Surrogate-model predictions

baddeleyite-type HfO₂, C–K defect pair (C_O–Kᵢ) | ML-hybrid DFT (HSE06) | pairing energy for C_O• + Kᵢ• → (C_O-Kᵢ)•• (> 0 is attractive): 0.11 eV
GaN, Cl–Li defect pair (Cl_N–Liᵢ) | ML-predicted hybrid DFT (HSE06) | pairing energy for Cl_N•• + Liᵢ• → (Cl_N-Liᵢ)••• (> 0 is attractive): -0.85 eV
4H-SiC, S–Co defect pair (S_Si–Coᵢ) | estimated hybrid DFT (HSE06) | pairing energy for S_Si• + Coᵢ• → (S_Si-Coᵢ)•• (> 0 is attractive): 0.01 eV